Surrogate-model predictions

## P42/mnm TaO2(110) on R-3m Bi2Se3(0001)
ML-estimated r2SCAN+rVV10 results
remark: this method failed a lab check: work of separation
ideal work of separation: 0.62 J m-2

## Be(0001) in contact with V-terminated V₂AlC(0001)
ML-estimated r2SCAN+rVV10 results
remark: this method has passed no lab check, and failed one on pairs that react
ideal work of separation: 4.66 J m-2

## CaCu5-type ThIr₅(10-10)/monoclinic TaON(111) interface
ML-estimated r2SCAN+rVV10 results
remark: this method failed a lab check: work of separation
ideal work of separation: 2.46 J m-2

## orthorhombic Ta₅B₆(010)/tetragonal HfH₂(101) interface
ML-estimated r2SCAN+rVV10 results
ideal work of separation: 4.17 J m-2

## R-3c Zr3O(10-11) on P63/mmc CuScO2(11-20)
ML-estimated r2SCAN+rVV10 results
remark: this method failed a lab check: work of separation
ideal work of separation: 2.76 J m-2

## tetragonal TmOI(001)/cubic ZnS(100) interface
ML-estimated r2SCAN+rVV10 results
ideal work of separation: 0.34 J m-2

## I4/mcm Mo2B(101) on Pm-3m VTc(111)
ML-estimated r2SCAN+rVV10 results
ideal work of separation: 5.76 J m-2

## L21 Co₂FeAl(111)/fluorite-type NiSi₂(111) interface
ML-estimated r2SCAN+rVV10 results
ideal work of separation: 4.97 J m-2